Estimates, from a fitted model

For each compound: ML-estimated bulk modulus [GPa]; ML-estimated formation energy [eV atom⁻¹]; ML-estimated melting point [K]; ML-estimated volume per atom [Å³/atom]
Fe3N0.99H0.11 = 165 -0.06 1273 10.05
Ag₂GeO₃ = 79 -1.01 1026 14.25
Cd-Zr compound CdZr₂ = 89 -0.15 1553 22.2
RuSi2 = 199 -0.50 1839 13.81
Nb-Mo-Sn compound NbMoSn = 173 -0.16 1878 18.08
Ti0.66V0.34 = 114 -0.01 1649 16.25
Ni₃P₆O₁₄ = 61 -2.02 1140 11.95
Ca(AlH₄)₂ = 30.3 -0.22 684 11.05
Sr₂NiSi₂O₇ = 105 -3.01 1960 13.62
sodium chromium titanium oxide Na₀.₅Cr₀.₉₉Ti₁.₅O₄ = 167 -2.84 1941 10.51
Nd4TiSn3O14 = 178 -3.03 2016 13.08
ErBe12 = 120 -0.19 1916 9.56
Sn(WS₄)₂ = 17.6 -0.42 878 25.5
chromium silver telluride CrAgTe₂ = 45.6 -0.32 1119 25.0
Ca-La-Bi compound Ca₂.₂La₁.₈Bi₃ = 46.4 -1.07 1740 32.6
YbAl2Rh2 = 136 -0.91 1690 17.38